Estimated by a model fitted to DFT

{"compound": "Pm-3m BaMoO3(100)/Fm-3m Li2O(111) interface", "method": "surrogate r2SCAN+rVV10", "remark": "this method failed a lab check: work of separation", "work of separation [J/m2]": 1.47}
{"compound": "P63/mmc ZrNi3(0001) on Cmcm NbB(001)", "method": "surrogate r2SCAN+rVV10", "work of separation [J/m2]": 4.56}
{"compound": "P63/mmc Ti2InN(10-10)/P63/mmc Nb2GaC(10-10) interface", "method": "surrogate r2SCAN+rVV10", "work of separation [J/m2]": 4.14}
{"compound": "Os(0001) on LaGaO3(010) (orthorhombic perovskite structure)", "method": "surrogate r2SCAN+rVV10", "remark": "this method failed a lab check: a work of adhesion's change between two substrates", "work of separation [J/m2]": 2.44}
{"compound": "P21/m Ir4Si5(10-1)/P-3m1 MgCl2(0001) interface", "method": "surrogate r2SCAN+rVV10", "remark": "this method failed a lab check: work of separation", "work of separation [J/m2]": 0.24}
{"compound": "Cc Cu2SiS3(010)/Pa-3 ZnSe2(110) interface", "method": "surrogate r2SCAN+rVV10", "work of separation [J/m2]": 0.64}
{"compound": "Fm-3m Pt(100)/C2/m TiO(201) interface", "method": "surrogate r2SCAN+rVV10", "work of separation [J/m2]": 4.52}
{"compound": "P213 FeSi(110) on C2/m HgCdO2(010)", "method": "surrogate r2SCAN+rVV10", "work of separation [J/m2]": 2.7}
{"compound": "I4/m Ti5Se4(100)/F-43m GaN(110) interface", "method": "surrogate r2SCAN+rVV10", "remark": "this method failed a lab check: work of separation", "work of separation [J/m2]": 0.74}
{"compound": "P63/mmc Re(10-10)/R-3m GaGeTe(0001) interface", "method": "surrogate r2SCAN+rVV10", "remark": "this method failed a lab check: work of separation", "work of separation [J/m2]": 1.09}
{"compound": "Fd-3m YRh2(111) on Pnnm CaCl2(110)", "method": "surrogate r2SCAN+rVV10", "remark": "this method failed a lab check: work of separation", "work of separation [J/m2]": 0.88}
{"compound": "P63/mmc Pm(0001) on Pnma LaGaO3(001)", "method": "surrogate r2SCAN+rVV10", "remark": "this method failed a lab check: work of separation", "work of separation [J/m2]": 2.12}
{"compound": "Fm-3m TmN(100) on Fm-3m AgCl(100)", "method": "surrogate r2SCAN+rVV10", "work of separation [J/m2]": 0.92}
{"compound": "HfSi(210) (FeB structure)/Ag(001) interface", "method": "surrogate r2SCAN+rVV10", "remark": "this method has passed no lab check, and failed one on pairs that react", "work of separation [J/m2]": 2.22}
{"compound": "Fm-3m ScS(100)/P42/mnm SnO2(100) interface", "method": "surrogate r2SCAN+rVV10", "remark": "this method failed a lab check: work of separation", "work of separation [J/m2]": 2.08}
{"compound": "R-3m PdCoO2(0001)/P63/mmc InGaO3(0001) interface", "method": "surrogate r2SCAN+rVV10", "remark": "this method failed a lab check: work of separation", "work of separation [J/m2]": 1.9}
{"compound": "Pm-3m YB6(110)/Pm-3m BaSnO3(110) interface", "method": "surrogate r2SCAN+rVV10", "remark": "this method failed a lab check: work of separation", "work of separation [J/m2]": 2.42}
{"compound": "Fm-3m Co2FeAl(100)/I4/mcm Cr5B3(001) interface", "method": "surrogate r2SCAN+rVV10", "work of separation [J/m2]": 5.88}
{"compound": "I4/mmm MoSi2(101)/Pmmn Ag3Sn(001) interface", "method": "surrogate r2SCAN+rVV10", "work of separation [J/m2]": 1.88}
{"compound": "Ba(110) on TiO2-ended SrTiO3(001) (cubic perovskite structure)", "method": "surrogate r2SCAN+rVV10", "remark": "this method failed a lab check: a work of adhesion's change between two substrates", "work of separation [J/m2]": 2.01}
{"compound": "P4/nmm LaOCl(001) on P4/nmm CaHI(001)", "method": "surrogate r2SCAN+rVV10", "work of separation [J/m2]": 0.35}
{"compound": "P6/mmm TiB2(10-12)/I4/mmm SrGa4(112) interface", "method": "surrogate r2SCAN+rVV10", "work of separation [J/m2]": 2.58}
{"compound": "P4/mmm CoPt(100)/R-3 CaSnO3(10-14) interface", "method": "surrogate r2SCAN+rVV10", "remark": "this method failed a lab check: work of separation", "work of separation [J/m2]": 1.58}
{"compound": "I-42d ZnSnP2(110) on R-3m NaErS2(0001)", "method": "surrogate r2SCAN+rVV10", "work of separation [J/m2]": 0.28}
{"compound": "P-4m2 AlInP2(100) [zincblende (110)] on Pn-3m Ag2O(110)", "method": "surrogate r2SCAN+rVV10", "work of separation [J/m2]": 2.04}
{"compound": "R32 Ni3S2(01-12)/Fd-3m LaRh2(100) interface", "method": "surrogate r2SCAN+rVV10", "work of separation [J/m2]": 2.97}
{"compound": "Sn-ended Ti2SnC(0001) (211 MAX structure)/Rh(001) interface", "method": "surrogate r2SCAN+rVV10", "remark": "this method has passed no lab check, and failed one on pairs that react", "work of separation [J/m2]": 4.31}
{"compound": "Fd-3m NdMg2(111) on P4/mmm FeNi(001)", "method": "surrogate r2SCAN+rVV10", "work of separation [J/m2]": 2.95}
{"compound": "I4/mmm SnF4(001)/R-3m NaYS2(10-14) interface", "method": "surrogate r2SCAN+rVV10", "work of separation [J/m2]": 0.57}
{"compound": "P-421m AgYTe2(001)/I-42d SiO2(110) interface", "method": "surrogate r2SCAN+rVV10", "work of separation [J/m2]": 1.36}
{"compound": "I4/mmm Ba2PbO4(001) on P42/mnm MgF2(100)", "method": "surrogate r2SCAN+rVV10", "work of separation [J/m2]": 0.57}
{"compound": "P-6m2 WC(10-10)/P6/mmm TaB2(10-11) interface", "method": "surrogate r2SCAN+rVV10", "work of separation [J/m2]": 3.64}